Estimates only: a machine-learned model predicted what each named method would give, and no value below is a calculation or measurement. Some random noise has been added.

ML-estimated r2SCAN+rVV10 relaxed work of adhesion for an overlayer of Mg(0001) on FeB-type TiB(210) with 10.2 C atoms per square nanometre at the buried interface (remark: this method has passed no lab check, and failed one on pairs that react): about 1.9 J/m².
We report the ML-estimated r2SCAN dopant segregation energy for the Ta interstitial at the buried interface of amorphous SiO1.22N0.52-covered Si(001) (remark: an idealized interface; a learned potential made the glass) as about -0.3 eV.
Our ML-estimated HSE06 estimate of the association energy (energy released on pairing, with all species neutral) for an interstitial Au atom with F occupying one O site as its nearest neighbour in wurtzite ZnO is about 0.7 eV.
Note that the ML-estimated r2SCAN interface segregation energy (lowest-energy interface site minus semiconductor bulk site) for one Sc atom in an interstitial position placed at the Tl (hcp)-on-Ge(111) interface (remark: an idealized interface) is about -1.8 eV.
The table lists the ML-estimated r2SCAN relaxed separation work (lower of the values for leaving the impurity on the film or on the substrate) for CoSi(110) (FeSi structure) coated with Au(001), with an amount of Si equivalent to 1/3 ML at the boundary (remark: not checked against measurements) as 1.9 J/m².
We consider one vanadium atom in place of a host Si atom immediately neighbouring P occupying one Si site in SiGe (F-43m), for which the ML-estimated HSE06 neutral-pair binding energy is 0.48 eV.
For a system consisting of a pair of adjacent defects in bulk 2H-MoS2 comprising one C atom in an interstitial position and Se occupying one S site, the ML-estimated HSE06 neutral-state binding energy is -0.4 eV.
Density functional theory with ML-estimated HSE06 puts the neutral-pair binding energy (positive when the pair is more stable than its separate neutral parts) for the As_Ge substitutional defect paired with the S interstitial at nearest-neighbour distance in Ge at 0.5 eV.
We consider Cr(110) deposited over an amount of B equivalent to 1/2 ML on bixbyite-type Y2O3(110) (remark: not checked against measurements), for which the ML-estimated r2SCAN interfacial work of separation (both surfaces relaxed, impurity retained by the one that binds it more strongly) is 1.8 J/m².
Modelling the interface between Mo(110) and Mo-ended SrMoO3(001) (cubic perovskite structure) containing Cl at a dose of 6.4e14 cm^-2 (remark: this method has passed no lab check, and failed one on pairs that react) with ML-estimated r2SCAN+rVV10, one finds that the separation energy per unit area (after relaxation, impurity kept on the side that minimizes the energy) is 0.63 J/m2.
The relaxed work of separation (cost per unit area of detaching the film, with the impurity on the more favourable face) that ML-estimated r2SCAN assigns to Pb(001) on TaSi2(11-21) (C40 structure) with 7.8e14 C atoms per square centimetre where the two meet (remark: not checked against measurements) is 0.8 J/m².
Result for C occupying one As site adjacent to Si at a site normally held by As in In0.5Ga0.5As, with In and Ga in alternate (001) planes (the real alloy is mostly random), ML-estimated HSE06 level, binding energy (drop in energy from two distant neutral defects to one neutral pair): 0.0 eV.
For a pair of adjacent defects in TiO2 (I41/amd) comprising Pd on the Ti sublattice and interstitial Au, ML-estimated HSE06 gives the complex binding energy (sum of the two neutral formation energies minus that of the neutral pair) as about 1.0 eV.
